# Surrogate-model predictions for materials that may not exist (not first-principles results)

[ML-r2SCAN+rVV10 with HSE06 band edges] rhombohedral aluminum carbide (0001) deposited on monoclinic tantalum pentoxide (100): valence band offset of the film with respect to the substrate = 3.5 eV
[ML-r2SCAN+rVV10 with HSE06 band edges] F-43m CdTe(111)B on P42/mnm MgTa2O6(101): valence band offset of the film with respect to the substrate = 2.8 eV
[ML-r2SCAN+rVV10 with HSE06 band edges] tetragonal zinc fluoride (100) deposited on trigonal silica(10-10): valence band offset of the film with respect to the substrate = -0.5 eV
[ML-r2SCAN+rVV10 with HSE06 band edges] monoclinic scandium niobate (11-1) deposited on tetragonal Ba2OTe(001): valence band offset of the film with respect to the substrate = -3.0 eV
[ML-r2SCAN+rVV10 with HSE06 band edges] apatite Ca5P3O12F(0001) deposited on tetragonal silver pertechnetate (101): valence band offset of the film with respect to the substrate = -0.3 eV
[ML-r2SCAN+rVV10 with HSE06 band edges] trigonal hafnium disulfide (0001) deposited on orthorhombic BaPdS2(110): valence band offset of the film with respect to the substrate = -1.1 eV
[ML-r2SCAN+rVV10 with HSE06 band edges] tetragonal InGaAs2(112) [zincblende (110)] deposited on stannite silver zinc tin sulfide (001): valence band offset of the film with respect to the substrate = 0.3 eV
[ML-r2SCAN+rVV10 with HSE06 band edges] orthorhombic calcium chloride (010) deposited on rhombohedral lanthanum aluminate (0001), fit 2: valence band offset of the film with respect to the substrate = 0.0 eV
[ML-r2SCAN+rVV10 with HSE06 band edges] orthorhombic SrGd2O4(001) deposited on cubic lanthanum hafnate (110) (remark: 4f levels left out): valence band offset of the film with respect to the substrate = 0.5 eV
[ML-r2SCAN+rVV10 with HSE06 band edges] hexagonal tungsten diselenide (0001) deposited on tetragonal magnesium silicon arsenide (101): valence band offset of the film with respect to the substrate = -0.3 eV
[ML-r2SCAN+rVV10 with HSE06 band edges] orthorhombic BaB2Se6(001) deposited on cubic tin telluride (100): valence band offset of the film with respect to the substrate = -1.9 eV
[ML-r2SCAN+rVV10 with HSE06 band edges] cubic indium arsenide (111)A deposited on tetragonal copper gallium sulfide (110): valence band offset of the film with respect to the substrate = 0.7 eV
[ML-r2SCAN+rVV10 with HSE06 band edges] cubic indium phosphide (110) deposited on trigonal Sm2O2Se(01-11), fit 2 (remark: 4f levels left out): valence band offset of the film with respect to the substrate = 0.4 eV
[ML-r2SCAN+rVV10 with HSE06 band edges] orthorhombic Li2PdO2(001) deposited on tetragonal germanium dioxide (100): valence band offset of the film with respect to the substrate = 2.8 eV
[ML-r2SCAN+rVV10 with HSE06 band edges] F-43m ScPtSb(110) on P42/mnm SnO2(101), fit 3: valence band offset of the film with respect to the substrate = 3.3 eV
[ML-r2SCAN+rVV10 with HSE06 band edges] hexagonal silver cobalt oxide (10-12) deposited on rhombohedral germanium telluride (11-20): valence band offset of the film with respect to the substrate = -1.6 eV